compound & theory & remark & result \\
\hline
Cu3Au(111)/monolayer MoSSe (S side down) junction & ML-r2SCAN+rVV10 with HSE06 band edges & this method failed a lab check & Schottky barrier to the conduction band 0.39 eV \\
InP1−xSbx (x = 0.375)/MgSe1−xTex (x = 0.0625) heterojunction on InAs(001) & ML-HSE06+SOC & this method failed a lab check & CBO (MgSe0.9375Te0.0625 − InP0.625Sb0.375) 0.89 eV \\